Q: What does ML-r2SCAN on a learned potential's paths give for interstitial Sc (Sc_{i}) diffusion in CuSc2 (space group P63/mmc) (path: the easiest)?
A: The migration barrier is 0.29 eV.

Q: What does ML-r2SCAN on a learned potential's paths give for interstitial Te (Te_{i}) diffusion in GaY4Te3 (space group I-43m) (path: the easiest)?
A: The migration barrier is 0.66 eV.

Task: estimate the ML-r2SCAN on a learned potential's paths result for Li diffusion via vacancies in RuZn4LiF12 (space group C2/m) (path: the easiest).
Answer: migration barrier 0.98 eV

Q: What does ML-r2SCAN on a learned potential's paths give for Co migration by the vacancy mechanism in Co3Al2O6 (space group I4/mmm) (charge: 2, path: the easiest)?
A: The migration barrier is 0.80 eV.

Task: estimate the ML-r2SCAN on a learned potential's paths result for Cr diffusion via vacancies in Cr3Mn3O8 (space group C2/m) (ion charge: 1, path: the easiest).
Answer: migration barrier 1.61 eV

Q: What does ML-r2SCAN on a learned potential's paths give for Li diffusion via vacancies in Ag6Li3P3Se8S4 (space group P21/c) (ion charge: 1, path: the easiest)?
A: The migration barrier is 0.47 eV.

Q: What does ML-HSE06 on a learned potential's paths give for O diffusion via vacancies in TiPdCa2O6 (space group P21/c) (ion charge: -2, path: the easiest)?
A: The migration barrier is 1.02 eV.

Task: estimate the ML-HSE06 on a learned potential's paths result for Al diffusion via vacancies in Al2C3N6 (space group R-3c) (ion charge: 3, path: the easiest).
Answer: migration barrier 1.71 eV

Task: estimate the ML-HSE06 on a learned potential's paths result for interstitial Cu (Cu_{i}) diffusion in CuScCaTe2S (space group Cmcm) (ion charge: 1, path: the easiest).
Answer: migration barrier 0.28 eV

Task: estimate the ML-HSE06 on a learned potential's paths result for Mg migration by the vacancy mechanism in MgO (space group P63mc) (charge: 2, path: the easiest).
Answer: migration barrier 1.22 eV

Q: What does ML-r2SCAN on a learned potential's paths give for Al diffusion via vacancies in Al2Ge5O13 (space group P2/m) (ion charge: 2, path: the easiest)?
A: The migration barrier is 2.44 eV.

Task: estimate the ML-HSE06 on a learned potential's paths result for O diffusion via vacancies in ScGeBO5 (space group C2/c) (ion charge: -2, path: the easiest).
Answer: migration barrier 1.00 eV

Q: What does ML-HSE06 on a learned potential's paths give for O diffusion via vacancies in tritin tetroxide (Sn3O4) (space group P21/c) (ion charge: -2, path: the easiest)?
A: The migration barrier is 0.78 eV.

Q: What does ML-r2SCAN+rVV10 on a learned potential's paths give for Cd diffusion via vacancies in CdZn2S3 (space group Cc) (ion charge: 2, path: the easiest)?
A: The migration barrier is 1.01 eV.

Task: estimate the ML-HSE06 on a learned potential's paths result for interstitial Cs (Cs_{i}) diffusion in V2Cs8TeSe7 (space group Pc) (ion charge: 2, path: the easiest).
Answer: migration barrier 0.25 eV

Q: What does ML-r2SCAN+rVV10 on a learned potential's paths give for Se diffusion via vacancies in GaSbSe3 (space group P2/m) (ion charge: -2, path: the easiest)?
A: The migration barrier is 0.84 eV.